* Sn2TeSe2 (R-3m): ML-HSE estimated VBM–CBM gap 0.00 eV
* Fe6O21Sb2Ta2Zn4 (C2/m): ML-HSE estimated VBM–CBM gap 1.89 eV
* Cu2FrO5Rb5 (Pbcm): ML-HSE estimated VBM–CBM gap 2.77 eV
* H4PdSr2 (Pnma): ML-G0W0 with spin-orbit coupling estimated VBM–CBM gap 2.70 eV
* F10HPbTa (P2_1/c): ML-HSE estimated VBM–CBM gap 6.09 eV
* Sc3Al10Ni11Ge3 (P-6m2): ML-HSE estimated VBM–CBM gap 0.00 eV
* La3Ga5NbO14 (P1): ML-HSE estimated VBM–CBM gap 1.97 eV
* Al3CuGeS5 (Pbca): ML-HSE estimated VBM–CBM gap 2.49 eV
* TmAsO (Pca21): ML-HSE (remark: 4f levels left out) estimated VBM–CBM gap 0.06 eV
* Cs3La2NpSe6 (P-1): ML-HSE estimated VBM–CBM gap 2.10 eV
* Ce2NiO8Sr3 (R-3m): ML-HSE estimated VBM–CBM gap 3.60 eV
* Be2F8Hf (P4/nnc): ML-HSE estimated VBM–CBM gap 9.40 eV
* C30H28N2O14Zn3 (P-1): ML-HSE estimated VBM–CBM gap 3.76 eV
* Zr2NiPdMg2 (Pm): ML-HSE estimated VBM–CBM gap 0.00 eV
* CuGe2Sb2 (P-1): ML-HSE estimated VBM–CBM gap 0.00 eV
* AlAs2LiMg (P2_1/c): ML-HSE estimated VBM–CBM gap 1.94 eV
* Cu2Dy2KS31W13 (C2/m): ML-HSE (remark: 4f levels left out) estimated VBM–CBM gap 0.08 eV
* BNi3Zn2 (C2/m): ML-HSE estimated VBM–CBM gap 0.00 eV
* MgO3Po (Pnma): ML-HSE estimated VBM–CBM gap 4.13 eV
* BaCr2O7 (R-3c): ML-HSE estimated VBM–CBM gap 4.04 eV
* Al3Be2CaN5 (Pm-3m): ML-GW (G0W0@r2SCAN) estimated VBM–CBM gap 3.94 eV
* H8IV (P4/nbm): ML-HSE estimated VBM–CBM gap 2.47 eV
* CsCuSe2 (Cmcm): ML-HSE estimated VBM–CBM gap 1.31 eV
* AcO8RbW2 (P3): ML-HSE estimated VBM–CBM gap 5.53 eV
* BaO10Sm2Ti3 (Cmcm): ML-HSE (remark: 4f levels left out) estimated VBM–CBM gap 3.72 eV
* K5TaO5 (C2/c): ML-DD-r2SCANH with spin-orbit coupling estimated VBM–CBM gap 5.93 eV
* Ba2SrPoN6 (R-3): ML-HSE estimated VBM–CBM gap 1.41 eV
* C9H10BrNO5S (P-1): ML-HSE estimated VBM–CBM gap 3.96 eV
* C32H34Br4O6W2 (P-1): ML-HSE estimated VBM–CBM gap 2.58 eV
* CrCuNbO6 (P4_2nm): ML-HSE estimated VBM–CBM gap 1.37 eV
* Tl(O2)4F6 (P-1): ML-HSE estimated VBM–CBM gap 1.97 eV
* H8MgNa6 (Fm-3m): ML-HSE estimated VBM–CBM gap 4.53 eV